Sb (0001)/ZnO (11−20) interface by ML-r2SCAN+rVV10 with HSE06 band edges → n-type barrier height 0.47 eV
RhZr3 (space group P63/mmc, #194), (0001) face by an ML model of the study of adsorption in HSE06+D4 (starting from r2SCAN's structures) → energy change on hydrogen adsorption using the HSE06 hybrid functional with Grimme's D4 dispersion -1.38 eV